Estimated by a model fitted to DFT

wurtzite GaN, nearest-neighbor pair of an antimony atom occupying a gallium site and fluorine substituting for nitrogen | ML-HSE06 | neutral complex dissociation energy 1.75 eV
4H-SiC in P63mc, Te substituting for C immediately neighbouring a single N atom replacing Si | ML-HSE06 | binding energy of the complex formed via N_Si(-1) + Te_C(0) → N_Si–Te_C(-1) 2.4 eV